According to ML-r2SCAN with spin–orbit coupling, potassium hexafluoroniobate (space group Fm-3m) has a magnitude of the valence-band spin splitting of 0.00 meV.